Compound & Method & Remark & Work of separation W_sep [J/m²] \\
\hline
BL HfTiS4 & ML-r2SCAN+rVV10 & this method failed a lab check & 0.291 \\